Estimates, from a fitted model

# ML-estimated phonon thermal conductivity [W/(m K)]; ML-estimated characteristic Debye temperature [K]; ML-estimated melting temperature [K]; ML-estimated indentation hardness [GPa]; ML-estimated thermal conductivity k [W/(m K)]
Co0.7Sb3Pt0.3, 4.48, 287, 1099, 5.3, 4.58
AlPdEu, 3.25, 218, 1293, 3.77, 18.3
PtRuSb6, 2.15, 237, 1153, 4.15, 2.61
O0.195RuS1.755, 17.3, 520, 1715, 17.2, 12.2
Rb2PdS2, 2.15, 216, 1113, 1.66, 1.70
Ba2HfSb2, 1.23, 174, 1751, 2.33, 1.01
Cu5As3 (Pnma, No. 62), 1.07, 269, 1018, 2.39, 16.5
PrCu4As2, 1.75, 274, 1363, 3.00, 10.4